Machine-learning estimates for possibly hypothetical materials (not calculations):

[ML-DFT-r2SCAN] KNbSi2O7 [P4bm]: formation energy per atom = -2.92 eV atom⁻¹
[ML-DFT-r2SCAN] scandium tin selenide (Sc2SnSe6) [P-31m]: formation energy per atom = -1.11 eV atom⁻¹
[ML-DFT-r2SCAN] sodium calcium zirconium nitride (Na9CaZr24N36) [P2]: formation energy per atom = -1.59 eV atom⁻¹
[ML-r2SCAN+rVV10] Ba2Ge6O12F7 [P4mm]: formation energy per atom = -2.35 eV atom⁻¹
[ML-DFT-r2SCAN] SrCa(OH)2Cl2 [P3m1]: formation energy per atom = -2.36 eV atom⁻¹
[ML-HSE06+D3] Sn4O7Se [P2_1/c]: formation energy per atom = -1.47 eV atom⁻¹
[ML-r2SCAN+rVV10] Mn3VSe6 [P-3m1]: formation energy per atom = -0.80 eV atom⁻¹
[ML-DFT-r2SCAN] Ba-Mn-Al-Rh compound Ba2Mn4Al15Rh5 [F-43m]: formation energy per atom = -0.56 eV atom⁻¹
[ML-r2SCAN+U] Tl3UCl7 [P1]: formation energy per atom = -1.62 eV atom⁻¹
[ML-DFT-r2SCAN] Si6B7P7H36 [R3]: formation energy per atom = -0.11 eV atom⁻¹
[ML-DFT-r2SCAN] Ra8Sr7HfO4(O2)14 [P1]: formation energy per atom = -2.06 eV atom⁻¹
[ML-DFT-r2SCAN] ruthenium aluminum germanide (RuAlGe2) [P-3m1]: formation energy per atom = -0.19 eV atom⁻¹